Surrogate-model predictions for known or invented materials (not first-principles results).

Compound & Method & Remark & n-SBH [eV] \\
\hline
P63/mmc Hf(10-10) on Fd-3m C(100), fit 4 & ML-r2SCAN+rVV10 with HSE06 band edges & this method failed a lab check & 4.01 \\
film of TiAl (101) on ZnP2 (001) & ML-r2SCAN+rVV10 with HSE06 band edges & this method failed a lab check & 0.82 \\
film of Nb (100) on CaB2O4 (001) & ML-r2SCAN+rVV10 with HSE06 band edges & this method failed a lab check & 2.03 \\
film of Nb3Au (111) on ZnF2 (100) & ML-r2SCAN+rVV10 with HSE06 band edges & this method failed a lab check & 1.14 \\
film of Nb (110) on Ca2SnO4 (010) & ML-r2SCAN+rVV10 with HSE06 band edges & this method failed a lab check & 0.52 \\
Fm-3m Au(100) on Cmc21 Y3AlO6(110) & ML-r2SCAN+rVV10 with HSE06 band edges & this method failed a lab check & 3.49 \\
film of TiAl3 (001) on Zn2SnO4 (001) [spinel (100)] & ML-r2SCAN+rVV10 with HSE06 band edges & this method failed a lab check & -0.12 \\
film of VH2 (111) on MgSe (100) & ML-r2SCAN+rVV10 with HSE06 band edges & this method failed a lab check & 0.94 \\
film of β-MoTe2 (001) on MgF2 (100) & ML-r2SCAN+rVV10 with HSE06 band edges & this method failed a lab check & 2.92 \\
film of Mo3Si (100) on Sr3GeO (010) & ML-r2SCAN+rVV10 with HSE06 band edges & this method failed a lab check & 0.84 \\
film of monoclinic MoO2 (010) on Sc4C3 (110) & ML-r2SCAN+rVV10 with HSE06 band edges & this method failed a lab check & 0.91 \\
film of Al (110) on Nb2O5 (100) & ML-r2SCAN+rVV10 with HSE06 band edges & this method failed a lab check & 0.23 \\